* C3Hf3Se3TiZr2 [P-6m2, No. 187]: ML-DFT-r2SCAN intrinsic resistivity at 300 K 26.8 μΩ-cm